Properties predicted by machine learning for known or invented materials.

AgLaO₂ (Cmme); ML-r2SCAN shifted to the HSE06 gap; optical anisotropy Δn (589 nm): 0.101